# Neural-network predictions for materials that may not exist

crystal & space group & system & method & result \\
\hline
Al$_{6}$Mg$_{3}$SiP$_{4}$Se$_{8}$ & P2, No. 3 & - & ML-DFT (r2SCAN) & electronic permittivity by r2SCAN 5.7 \\
Zn$_{2}$CuTlSe$_{2}$S$_{6}$ & I$\bar{4}$2m, No. 121 & temperature: 300 & ML-DFT (r2SCAN) & mean lattice thermal conductivity with one isotope of each element at 300 K by the Boltzmann equation in r2SCAN 0.7 W/(m K) \\
Y2ScInS6 & P21/c & (11-2) surface, from the bulk band edges & ML-DFT (r2SCAN) & ionization energy 6.3 eV \\
SrIrCuGe2 & I-4m2 & - & ML-DFT (r2SCAN) & predicted band gap 0.0 eV \\